Neural-network predictions for known or invented materials (not simulated directly)

Compound  Symmetry  Case  Theory  Remark  Result
I4/m Ba2CaWO6 (101)/Fd-3m C (111) stack  -  -  ML-r2SCAN+rVV10  this method failed a lab check  work of separation 1.67 J/m²
amorphous germanium-antimony-tellurium (7 at.% Ge, 8 at.% Sb and 85 at.% Te)  -  -  ML-r2SCAN+rVV10  a learned potential made the glass  E_form 0.09 eV atom⁻¹
P212121 BaGeO3 (001)/I41/a BaMoO4 (001) heterostructure  -  -  ML-r2SCAN+rVV10 with HSE06 band edges  -  VBM of BaGeO3 relative to BaMoO4 0.45 eV
CoMn5O12  C2/m  -  ML-HSE06  -  modulus of elasticity in shear 53 GPa
In3BAs4  P-43m  (100) surface  an ML model of the study of adsorption in HSE06+D4 (starting from r2SCAN+rVV10's structures)  -  adsorption energy of hydrogen from HSE06 with the D4 dispersion correction 0.02 eV
V2Pt2O9  #167  -  ML-r2SCAN  -  formation energy from the elements -1.53 eV atom⁻¹
Fe3Ni3Hg2  #221  -  ML-r2SCAN, quasi-harmonic to first order  -  r²SCAN orientation-averaged coefficient of linear thermal expansion at 300 K 15.9 10⁻⁶/K
Ca2MgSi3Pd6  #229  -  ML-r2SCAN  -  plasma frequency 4.12 eV
Li2CdSnTe4  #121  (001) facet, from the bulk band edges  ML-r2SCAN+rVV10  -  ionization potential 4.84 eV
Au5Sb2Se4 homobilayer  -  -  ML-r2SCAN+rVV10  this method failed a lab check  work of separation 0.436 J/m²
ruthenium diselenide  #205  (100) facet  ML-r2SCAN  -  ionization potential 5.14 eV
La3AgGeSe7  #173  -  ML-r2SCAN+rVV10  -  estimated Eg 1.72 eV
CaIn2(P2O7)2  #15  -  ML-r2SCAN  -  me* 0.54 m_0
C2/c Ba2ZnO3 (001) contacted by P63/mmc Os (10-11), lattice match 2  -  -  ML-r2SCAN+rVV10 with HSE06 band edges  this method failed a lab check  n-type barrier height 1.86 eV
C17H8F3P5  #2  -  ML-r2SCAN+rVV10  -  hole effective mass 5.0 m_0
BaFe3Al9  P4mm  -  ML-r2SCAN  -  modulus of elasticity in shear 56 GPa
amorphous Si20.9W8.3Sr4O58.8N8  -  -  ML-r2SCAN+rVV10  a learned potential made the glass  elastic modulus (E) 63 GPa
Ir5Ga6  #35  -  ML-r2SCAN  -  K0 205 GPa
IrTe  #166  -  ML-r2SCAN  -  unscreened plasma frequency ωp from the r²SCAN functional 5.26 eV
NaLaWO4(SeO4)  #82  -  ML-r2SCAN  -  hole effective mass 6.7 m_0
Mg4SnMnO6  #5  -  ML-HSE06  -  estimated Eg 1.94 eV
NaSbO3/LaAl0.75Y0.25O3 on SrHf0.25Ge0.75O3(001)  -  -  an ML model of a dielectric-dependent hybrid + SOC  this method failed a lab check  CBM of LaAl0.75Y0.25O3 relative to NaSbO3 3.59 eV
SrMgAsF  P4/nmm  Mg on Sr's site, in the growth that favours it most  ML-r2SCAN with HSE06 band edges  further charges may be stable  midgap formation energy 1.28 eV
TaP8Ru6N2  #39  N/Ta site exchange, charge: 0  ML-r2SCAN  -  antisite pair formation energy (nearby sites) 6.96 eV
Na2InAsTe4  #10  -  ML-HSE06  -  estimated Eg 0.71 eV
Hf3Bi on amorphous ZrO2  -  -  ML-r2SCAN  a learned potential made the glass  work of separation W_sep without relaxation 2.59 J/m²
P-3m1 Sc2C (01-11)/C2/c Ta2O5 (100) stack  -  -  ML-r2SCAN+rVV10  this method failed a lab check  work of separation 2.68 J/m²
C13H19N3O5  #4  -  ML-r2SCAN+rVV10  -  me* 9.9 m_0
TaGe8TiZn12  #2  (010) facet  ML-r2SCAN  -  surface energy σ 0.73 J/m²
In0.125Ga0.875As/AlAs0.8125Sb0.1875 on GaP0.8125Sb0.1875(001)  -  -  ML-HSE06 + SOC  this method failed a lab check  CBM of AlAs0.8125Sb0.1875 relative to In0.125Ga0.875As -0.07 eV
TiSnO4  #8  Ta_Ti defect  ML-r2SCAN with HSE06 band edges  further charges may be stable  acceptor ionization energy (0/-1) 3.67 eV
Sr3P4  #43  Ge_P defect  ML-r2SCAN+rVV10 with HSE06 band edges  further charges may be stable  acceptor ionization energy (0/-1) 0.78 eV